Within ML-r²SCAN+rVV10, non-crystalline yttrium lutetium silicon tantalum oxide (Lu/(Y+Lu+Si+Ta) = 0.26, Si/(Y+Lu+Si+Ta) = 0.22, Ta/(Y+Lu+Si+Ta) = 0.09) (remark: a learned potential made the glass) is found to have a density of 6.1 g/cm^3.